crystal & space group & functional & width of the widest forbidden frequency range between phonon bands [cm^-1] \\
\hline
HgB4N2H4Cl2 & Imma, No. 74 & ML-r²SCAN+rVV10 & 1479 \\
SrSc2Se4 & P2/m & ML-r²SCAN+rVV10 & 0 \\
Sn2Ta2O9 & C2/c, No. 15 & ML-r2SCAN meta-GGA & 14 \\
Lu3InO6 & Cmc21, No. 36 & ML-r2SCAN meta-GGA & 12 \\
PrScSiO5 & P-1, No. 2 & ML-r2SCAN meta-GGA & 111 \\
RbPr(SO4)2 & P-1, No. 2 & ML-r2SCAN meta-GGA & 323 \\
Al4Te7 & P-1, No. 2 & ML-r²SCAN+U & 59 \\
BaZnSi3 & I4mm & ML-r2SCAN meta-GGA & 24 \\
Ag2ScAlS4 & Pmn21, No. 31 & ML-r²SCAN+rVV10 & 37 \\
Ta5Sc24 & I-43m, No. 217 & ML-r2SCAN meta-GGA & 3 \\
BaBSF & Cmme, No. 67 & ML-r2SCAN meta-GGA & 204 \\
Ca4Al2C2O11 & C2, No. 5 & ML-r2SCAN meta-GGA & 269 \\
MgCrVSe4 & Imma & ML-r2SCAN meta-GGA & 8 \\
Cs2NiFe(CN)6 & Fm-3m, No. 225 & ML-r2SCAN meta-GGA & 1542 \\
MnZn3S4 & Pmmm & ML-r2SCAN meta-GGA & 21 \\
ordered Hg0.5Mg0.5Te & P-4m2, No. 115 & ML-r²SCAN+rVV10 & 78 \\
KCuAuBr6 & P1, No. 1 & ML-r²SCAN+rVV10 & 35 \\
Y3TiS4 & P-43m & ML-r2SCAN meta-GGA & 41 \\
CaGe2O5 & Pmmn, No. 59 & ML-r2SCAN meta-GGA & 25 \\
Ta3Ga8Cu7O26 & I41md, No. 109 & ML-r²SCAN+U & 19 \\
MnF3 & P321, No. 150 & ML-r2SCAN meta-GGA & 27 \\
C20H17F5N2O2 & P1, No. 1 & ML-r²SCAN+rVV10 & 1265 \\
GaPtSbO6 & P-31c & ML-r²SCAN+U & 89 \\
Zr3PdC & Pm-3m, No. 221 & ML-r2SCAN meta-GGA & 201 \\
MnBH26C25N5O4 & P-1 & ML-r2SCAN meta-GGA & 1222 \\
Ti3Al4C6 & R-3m, No. 166 & ML-r2SCAN meta-GGA & 8 \\
AuYSe2 & I-42m, No. 121 & ML-r²SCAN+rVV10 & 6 \\
ZnIn4P4S & R3m, No. 160 & ML-r²SCAN+rVV10 & 44 \\
MgNb2Te4 & Pnnm, No. 58 & ML-r2SCAN meta-GGA & 10 \\
Cd3Si2O7 & P21/c, No. 14 & ML-r2SCAN meta-GGA & 173 \\
ThOs4B4 & P42/n & ML-r2SCAN meta-GGA & 156 \\
LiRh(SO4)2 & C2/m & ML-r2SCAN meta-GGA & 236 \\